Q: What does ML-r2SCAN meta-GGA give for Po3Ru5Pb2O20 in P-3m1, No. 164?
A: The Fermi-level DOS including spin-orbit effects is 0.167 per eV per atom.

Q: What does ML-r2SCAN meta-GGA give for lanthanum molybdenum sulfide (LaMo6S8) in R-3, No. 148?
A: The reflectivity for light of wavelength 550 nm is 43.9 %.

Q: What does ML-r2SCAN+rVV10 shifted to the HSE06 gap give for Li5PaO5 in C2/m, No. 12?
A: The direct contribution to the absorption coefficient at 589 nm is 0.0 per μm.

Q: What does ML-r2SCAN meta-GGA give for NaZn4SbO7 in P6_3mc, No. 186?
A: The ab-plane hole mass is 2.47 m_e.